Surrogate-model predictions for real and hypothetical materials

According to ML-r2SCAN meta-GGA, Ta4NiP [P4/nbm] has a predicted band gap Eg of 0.00 eV.
According to ML-TASK, Al6Si3Hg2Ge3Te18Se2 [P-1] has a predicted band gap Eg of 1.85 eV.
According to ML-r2SCAN+rVV10, Bi3TaO8 [Pc] has a predicted band gap Eg of 1.57 eV.
According to ML-r2SCAN meta-GGA, CsLaMo2Se8 [P2/c] has a predicted band gap Eg of 0.92 eV.
At the ML-r2SCAN meta-GGA level, RbTlSnF6 [P-31c] shows a predicted band gap Eg of 4.81 eV.
According to ML-r2SCAN+rVV10, Ge2Te [P-3m1] has a predicted band gap Eg of 0.00 eV.
At the ML-r2SCAN meta-GGA level, Cu4AgAu5 [P4/mmm] shows a predicted band gap Eg of 0.00 eV.
At the ML-r2SCAN meta-GGA level, MnSbTe2 [P2/c] shows a predicted band gap Eg of 0.00 eV.
According to ML-r2SCAN+rVV10, Cs2VSe2S [P-1] has a predicted band gap Eg of 0.84 eV.
At the ML-r2SCAN meta-GGA level, Ba2PdAg3Sn4 [P-4m2] shows a predicted band gap Eg of 0.00 eV.
At the ML-r2SCAN meta-GGA level, BaPtZn2 [R3m] shows a predicted band gap Eg of 0.00 eV.
At the ML-r2SCAN meta-GGA level, K2HfO3 [Cmc21] shows a predicted band gap Eg of 4.17 eV.
At the ML-r2SCAN meta-GGA level, La20MgNb2Sn6Te10 [C2/m] shows a predicted band gap Eg of 0.00 eV.
According to ML-rev-vdW-DF2, Ba7EuB5BrO15 [C2/m] has a predicted band gap Eg of 0.13 eV.
At the ML-r2SCAN+rVV10 level, C7H5O2N [P-1] shows a predicted band gap Eg of 2.54 eV.
According to ML-r2SCAN meta-GGA, Pt2PdSi4 [R-3m] has a predicted band gap Eg of 0.00 eV.
According to ML-r2SCAN meta-GGA, V2Si12RuW [P63/mmc] has a predicted band gap Eg of 0.00 eV.
According to ML-r2SCAN+U, Fe2SeO6 [P42nm] has a predicted band gap Eg of 1.66 eV.
According to ML-r2SCAN meta-GGA, NaNb4AgF16 [P3m1] has a predicted band gap Eg of 0.61 eV.
According to ML-r2SCAN+D4, Sb2Si2Te5 [P-3m1] has a predicted band gap Eg of 0.00 eV.
According to ML-r2SCAN+rVV10, Rb2PtI6 [Fm-3m] has a predicted band gap Eg of 0.49 eV.
At the ML-r2SCAN+rVV10 level, Ga5Se7 [R-3] shows a predicted band gap Eg of 0.13 eV.
According to ML-r2SCAN+U, Li3Sn2Sb(SO4)6 [P1] has a predicted band gap Eg of 4.04 eV.
At the ML-r2SCAN+U level, Mg14TiVO16 [P4/mmm] shows a predicted band gap Eg of 1.40 eV.